Neural-network predictions for possibly hypothetical materials (not calculations).

Compound, Symmetry, Theory, Remark, Result
CuCsAl2S4, Fmm2, ML-r2SCAN, without LO-TO splitting, highest-frequency Γ mode without LO–TO splitting 484 cm⁻¹
Bi7V4HfS20, "P-1, triclinic", ML-r²SCAN+U, -, hole effective mass mp* 3.7 m₀